Surrogate-model predictions

Formula  Theory  Remark  Ideal work of separation [J/m²]
hexagonal Nb2AlC(0001) with a TiSi2(010) [Cmcm] overlayer  ML-r2SCAN+rVV10  -  4.6
P213 CoSi(110) on Pnma BeAl2O4(010)  ML-r2SCAN+rVV10  this method failed a lab check: work of separation  1.1
Imma Ca3GeO(121) on R-3m AgInO2(01-12)  ML-r2SCAN+rVV10  -  1.8
Pnma BiCuS2(100) on Fd-3m Ge(111)  ML-r2SCAN+rVV10  -  1.6